The numbers that follow are not calculations or measurements: all are machine-learned estimates of what the specified method would give. Some random noise has been added.

The ML-estimated r2SCAN value of the segregation energy (negative when the best interface site is more stable than a site inside the semiconductor) for an interstitial Cl atom placed at the Ta2Co-on-Si(001) interface (remark: an idealized interface) is -3.9 eV.
The ML-estimated r2SCAN value of the best-site segregation energy (interface minus semiconductor interior) for the N interstitial at the Si(001) face beneath a layer of VGe2 (CrSi2 type) (remark: an idealized interface) is -2.01 eV.
What does ML-estimated r2SCAN give for the interface segregation energy (lowest-energy interface site minus semiconductor bulk site) of the B-on-Ge substitution located at the Ge(111)/Au boundary (remark: an idealized interface)? about 0.1 eV.
If ML-estimated r2SCAN is used for W at an interstitial site at the interface of Si(001) with an overlayer of amorphous Zr0.9Y0.1O1.95 (remark: an idealized interface; a learned potential made the glass), the resulting interfacial segregation energy (energy at the preferred interface site, taking the semiconductor interior as zero) is 0.3 eV.
If you need the best-site segregation energy (interface minus semiconductor interior) for a single N atom replacing Si at an interface site in the Os/Si(001) stack (remark: an idealized interface), ML-estimated r2SCAN gives -2.1 eV.
The segregation energy (energy change on moving the dopant from inside the semiconductor to its most stable interface site) for the WGe2 (MoSi2 type)/Si(111) heterointerface hosting an extra Cr atom between lattice sites (remark: an idealized interface), according to ML-estimated r2SCAN, is about -0.74 eV.
We consider the B_Si substitutional defect at the interface between amorphous Y0.6B0.4O1.5 and Si(001) (remark: an idealized interface; a learned potential made the glass), for which the ML-estimated r2SCAN bulk-to-interface segregation energy is -0.4 eV.
For an interface between TiC and Si(111) containing the Cu_i defect (remark: an idealized interface), the bulk-to-interface transfer energy (dopant energy at the best interface site minus that in the semiconductor) expected from ML-estimated r2SCAN is -1.4 eV.
Turning to an interstitial Fe atom at the interface between amorphous Nb2O5 and Si(001) (remark: an idealized interface; a learned potential made the glass), the ML-estimated r2SCAN segregation energy (best interface site versus semiconductor bulk, negative values favour pile-up) amounts to -0.93 eV.
ML-estimated r2SCAN puts the interfacial segregation energy (energy at the preferred interface site, taking the semiconductor interior as zero) for Nb at an interstitial site at the interface that Ge(001) forms with Sr (fcc) (remark: an idealized interface) at -1.99 eV.
The value we adopt for the ML-estimated r2SCAN interface segregation energy of As substituting for Ge at the buried interface of Y5Ge3-covered Ge(111) (remark: an idealized interface) is about -2.2 eV.
Within the ML-estimated r2SCAN approximation, the interface segregation energy (referenced to the dopant inside the semiconductor, negative if the best interface site attracts it) for Te on a host lattice site in the interfacial region of VRh3/Si(111) (remark: an idealized interface) takes the value -1.6 eV.
At the ML-estimated r2SCAN level, the interface segregation energy (lowest-energy interface site minus semiconductor bulk site) for the Y/Si(110) heterointerface hosting Pt at an interstitial site (remark: an idealized interface) is -3.13 eV.
This section concerns an interstitial Mo atom at the junction of Pt3In and Si(110) (remark: an idealized interface), whose segregation energy (best interface site versus semiconductor bulk, negative values favour pile-up) in ML-estimated r2SCAN is about -2.1 eV.
